ML estimates

When Cs4V2O3S4 (No. 62) is calculated with ML-r2SCAN, the static dielectric constant ε_0 is 7.3.
When Li2MnO2 (P-3m1) is calculated with ML-PBEsol+U, the static dielectric constant ε_0 is 14.3.
When Sc2WO6 (No. 1) is calculated with ML-PBEsol+U, the static dielectric constant ε_0 is 26.7.
When Ac3InSe6 (Cmc21) is calculated with ML-r²SCAN and r²SCAN+rVV10, the static dielectric constant ε_0 is 12.4.
When LiCuF3 (No. 2) is calculated with ML-r²SCAN and HSE06, the static dielectric constant ε_0 is 6.39.
When SrCuSbOSe2 (P21/m) is calculated with ML-r2SCAN, the static dielectric constant ε_0 is 42.5.
We ran ML-r2SCAN on Ca2Hf4Pd5S8O12 (C2/m) and found that its static dielectric constant ε_0 is 19.4.
We ran ML-r²SCAN+U and HSE06 on Li4MnTiO6 (No. 5) and found that its static dielectric constant ε_0 is 20.8.
When BaCaMgSbAs (No. 36) is calculated with ML-r²SCAN and r²SCAN+rVV10, the static dielectric constant ε_0 is 15.7.
When SrSb2O6 (No. 162) is calculated with ML-r2SCAN, the static dielectric constant ε_0 is 8.7.
When TaFe2NO8 (No. 109) is calculated with ML-r²SCAN+U, with HSE06's ε∞, the static dielectric constant ε_0 is 23.8.
We ran ML-r2SCAN on FrNOF2 (No. 62) and found that its static dielectric constant ε_0 is 6.6.